Machine-learning estimates, not calculations

At the ML-predicted HSE06 level, a Ba_Al substitution next to Be at an Al site in α-Al2O3 shows a neutral-state association energy of 1.79 eV. At the surrogate HSE06 level, an extra Mn atom between lattice sites directly beside substitutional Ga on the Si site in 4H-SiC shows a binding energy, neutral complex from neutral partners of 2.66 eV. According to surrogate HSE06, vacancy-assisted Re on Zn sites (with V_Zn) [-2] in ZnS (zinc-blende) has a migration enthalpy of 1.83 eV. According to ML-HSE06, the Re-on-Hf substitution next to Si on the Hf sublattice in monoclinic HfO2 (remark: shallow levels aren't counted) has a location of ε(+3/+2) above the valence band edge of 2.15 eV. According to estimated HSE06, O-site As with an adjacent O vacancy carrying total charge +1 in BeO (wurtzite) has a kinetic barrier to long-range diffusion of 3.31 eV. According to ML-estimated r2SCAN, interstitial B with charge +3 in SiGe (ordered zinc-blende) has an energy barrier for diffusion (excluding formation) of 0.61 eV. At the ML-predicted HSE06 level, Cl on N's site next to Ti on Ga's site in hexagonal GaN shows an energy lowering upon pairing, Cl_N(+2) + Ti_Ga(0) → Cl_N–Ti_Ga(+2) of 0.42 eV. At the ML-predicted HSE06 level, Sn substituting for Zr adjacent to Nb on the Zr sublattice in m-ZrO2 (remark: shallow levels aren't counted) shows a transition level above valence band (-2/-3) of 4.79 eV.